# Predictions of a model fitted to DFT for real and hypothetical materials (not calculations)

| crystal | symmetry | case | method | result |
|---|---|---|---|---|
| Mg2Al2O5 | Cm | - | ML-DFT (r2SCAN) | isotope-pure κph at room temperature, averaged over directions (BTE, r2SCAN) 17.3 W/m·K |
| Sr2GaSbN4 | I-4 | temperature: 300 | ML-DFT (r2SCAN) | isotope-pure κph at room temperature, averaged over directions (BTE, r2SCAN) 3.00 W/m·K |
| Ba3ZnTa2O9 | P-3m1 | at 300 K | ML-DFT (r2SCAN) | κL (isotopically pure) 4.6 W/m·K |
| FeAl2Te4 | P-3m1 | at 300 K | ML-r²SCAN+rVV10 | κL (isotopically pure) 4.0 W/m·K |
| Ba2Tl2CdB2O9 | C2/c | - | ML-DFT (r2SCAN) | isotope-pure κph at room temperature, averaged over directions (BTE, r2SCAN) 1.42 W/m·K |
| Nd3AsO7 | I4/mcm | at 300 K | ML-DFT (r2SCAN) | κL (isotopically pure) 3.9 W/m·K |
| CdIn2SiN4 | I-42m | - | ML-DFT (r2SCAN) | isotope-pure κph at room temperature, averaged over directions (BTE, r2SCAN) 33 W/m·K |
| CaSiO3 | Cmcm | temperature: 300 | ML-DFT (r2SCAN) | isotope-pure κph at room temperature, averaged over directions (BTE, r2SCAN) 12.1 W/m·K |
| SrDyCuTe3 | Cmcm | - | ML-DFT (r2SCAN) | isotope-pure κph at room temperature, averaged over directions (BTE, r2SCAN) 1.25 W/m·K |
| CsPbBi | Pnma | at 300 K | ML-DFT (r2SCAN) | κL (isotopically pure) 0.240 W/m·K |
| Ca2NiInO6 | R3 | at 300 K | ML-r²SCAN+U | κL (isotopically pure) 5.4 W/m·K |
| Cd2Ge2SbP3 | C2 | - | ML-r²SCAN+rVV10 | isotope-pure κph at room temperature, averaged over directions (BTE, r2SCAN) 7.8 W/m·K |